Pnnm OsP2(101) on Pa-3 ZnSe2(100) / ML-r2SCAN+rVV10 with HSE06 band edges / valence band step from ZnSe2 to OsP2 -0.14 eV
film of hexagonal ZnO(0001)A on rhombohedral Ca2AsI(0001) / ML-r2SCAN+rVV10 with HSE06 band edges / valence band step from Ca2AsI to ZnO -2.24 eV
film of hexagonal Na3Sb(10-10) on cubic ScNiSb(110) / ML-r2SCAN+rVV10 with HSE06 band edges / valence band step from ScNiSb to Na3Sb -0.97 eV
I41/amd ZrSiO4(100) on P63/mmc MoS2(0001) / ML-r2SCAN+rVV10 with HSE06 band edges / valence band step from MoS2 to ZrSiO4 -3.28 eV
I4/mcm SrS2(112) on P43212 ZnP2(001) / ML-r2SCAN+rVV10 with HSE06 band edges / valence band step from ZnP2 to SrS2 0.21 eV
film of cubic CdS(110) on β-YSF(10-10) / ML-r2SCAN+rVV10 with HSE06 band edges / valence band step from YSF to CdS 0.41 eV
film of tetragonal BaSrTi2O6(100) [perovskite (110)] on orthorhombic LaFeO3(100) / ML-r2SCAN+rVV10 with HSE06 band edges / valence band step from LaFeO3 to BaSrTi2O6 -0.59 eV
film of trigonal SnSe2(0001) on tetragonal ScVO4(101) / ML-r2SCAN+rVV10 with HSE06 band edges / valence band step from ScVO4 to SnSe2 0.62 eV
P212121 BaSiO3(001) on Fddd SrN6(011) / ML-r2SCAN+rVV10 with HSE06 band edges / valence band step from SrN6 to BaSiO3 -0.42 eV
P-4m2 InGaSb2(001) [zincblende (100)] on R-3c Al2O3(01-12) / ML-r2SCAN+rVV10 with HSE06 band edges / valence band step from Al2O3 to InGaSb2 4.39 eV
film of columbite MgNb2O6(100) on rhombohedral KTbS2(0001) / ML-r2SCAN+rVV10 with HSE06 band edges (remark: 4f levels left out) / valence band step from KTbS2 to MgNb2O6 -2.11 eV
film of cubic ZrO2(111) on rhombohedral RbTmO2(10-14), coincidence cell 2 / ML-r2SCAN+rVV10 with HSE06 band edges (remark: 4f levels left out) / valence band step from RbTmO2 to ZrO2 -0.67 eV
film of monoclinic HfO2(10-1) on trirutile Bi2MgO6(100) / ML-r2SCAN+rVV10 with HSE06 band edges / valence band step from Bi2MgO6 to HfO2 0.38 eV
C2/m As2Te3(201) on Pm-3m BaSnO3(110) / ML-r2SCAN+rVV10 with HSE06 band edges / valence band step from BaSnO3 to As2Te3 2.39 eV
film of orthorhombic GeS(100) on trigonal SiO2(01-11) / ML-r2SCAN+rVV10 with HSE06 band edges / valence band step from SiO2 to GeS 3.68 eV
film of cubic Na2S(110) on monoclinic Ga2O3(100) / ML-r2SCAN+rVV10 with HSE06 band edges / valence band step from Ga2O3 to Na2S 1.69 eV